Surrogate-model predictions

With ML-DFT-HSE06, we obtain for Al on Ge's site next to Ca on Ge's site in rutile GeO2 in P42/mnm (remark: shallow levels aren't counted) a (-3/-2) thermodynamic transition level above the valence band edge of 1.98 eV. With ML-DFT-HSE06, we obtain for Ca incorporated on the Ga sublattice complexed with N at an interstitial site in monoclinic gallium sesquioxide (remark: shallow levels aren't counted) a (-2/-1) thermodynamic transition level above the valence band edge of 3.24 eV. Calculations on a substitutional Sn atom complexed with Cu at an interstitial site in cubic diamond (carbon) with surrogate DFT-HSE06 (remark: shallow levels aren't counted) yield a (0/+1) thermodynamic transition level above the valence band edge of 3.4 eV. With estimated DFT-HSE06, we obtain for Mg incorporated on the Zr sublattice complexed with Y incorporated on the Zr sublattice in m-zirconium(IV) oxide (remark: shallow levels aren't counted) a (0/+1) thermodynamic transition level above the valence band edge of 0.62 eV. Calculations on Be incorporated on the Al sublattice complexed with interstitial O in sapphire (aluminum(III) oxide) with ML-DFT-HSE06 (remark: shallow levels aren't counted) yield a (-3/-1) thermodynamic transition level above the valence band edge of 4.81 eV. With ML-predicted DFT-HSE06, we obtain for Sr incorporated on the Hf sublattice complexed with Ni at an interstitial site in m-hafnium(IV) oxide (remark: shallow levels aren't counted) a (+1/+2) thermodynamic transition level above the valence band edge of 0.58 eV. Calculations on a vacancy of Hf next to interstitial N in HfZrO4 in Pc (an ordered alloy) with surrogate DFT-HSE06 (remark: shallow levels aren't counted) yield a (-3/-2) thermodynamic transition level above the valence band edge of 3.22 eV. With ML-predicted DFT-HSE06, we obtain for F incorporated on the O sublattice complexed with Cu at an interstitial site in bixbyite scandium sesquioxide (remark: shallow levels aren't counted) a (0/+2) thermodynamic transition level above the valence band edge of 4.52 eV. With surrogate DFT-HSE06, we obtain for Sb incorporated on the Zn sublattice complexed with Sn incorporated on the Zn sublattice in indium gallium zinc oxide (InGaZnO4) in P2/m, no. 10 (an ordered alloy) (remark: shallow levels aren't counted) a (+2/+3) thermodynamic transition level above the valence band edge of 2.7 eV. With ML-DFT-HSE06, we obtain for C at an interstitial site complexed with Li at an interstitial site in 2H-tungsten(IV) selenide (remark: shallow levels aren't counted) a (-1/0) thermodynamic transition level above the valence band edge of 1.39 eV. Calculations on F at an interstitial site complexed with Li at an interstitial site in low quartz (silicon(IV) oxide) with ML-estimated DFT-HSE06 (remark: shallow levels aren't counted) yield a (0/+1) thermodynamic transition level above the valence band edge of 0.77 eV. Calculations on W incorporated on the Ga sublattice complexed with Fe at an interstitial site in hexagonal gallium mononitride with surrogate DFT-HSE06 (remark: shallow levels aren't counted) yield a (-1/0) thermodynamic transition level above the valence band edge of 3.15 eV. With ML-estimated DFT-HSE06, we obtain for interstitial Be next to interstitial O in diamond-cubic Ge in Fd-3m (remark: shallow levels aren't counted) a (0/+2) thermodynamic transition level above the valence band edge of 0.34 eV. With ML-predicted DFT-HSE06, we obtain for Sb on Si's site next to interstitial F in 4H-SiC in P63mc (remark: shallow levels aren't counted) a (0/+2) thermodynamic transition level above the valence band edge of 0.41 eV. With ML-DFT-HSE06, we obtain for B incorporated on the Si sublattice complexed with Sn incorporated on the Hf sublattice in hafnon (hafnium(IV) silicate) (remark: shallow levels aren't counted) a (0/+1) thermodynamic transition level above the valence band edge of 0.65 eV. With ML-estimated DFT-HSE06, we obtain for Ge incorporated on the Si sublattice complexed with K incorporated on the Si sublattice in beta-trisilicon tetranitride (remark: shallow levels aren't counted) a (-2/-1) thermodynamic transition level above the valence band edge of 2.42 eV.